Formula  Symmetry  System  Functional  Heat of solution from its element [eV]
Ag  -  dilute solid solution of silicon  ML-r²SCAN  0.88
Bi  C2/m  dilute Zr solute  ML-r2SCAN+rVV10  0.25
fcc In  -  dilute solid solution of ruthenium  ML-r²SCAN  1.16